Rough figures, taken from calculations and perturbed at random

* 4H-SiC, interstitial H: approximate HSE06 depth of the +1/-1 level below the CBM 1.39 eV